Formula & Symmetry & Method & E$_{form}$ [eV per atom] \\
\hline
CaTb2ThRe4Si2 & P63/mmc, #194 & ML-r2SCAN+U & -0.49 \\
Th$_{3}$Cd$_{2}$C & P4$_{1}$32 & ML-r2SCAN & -0.24 \\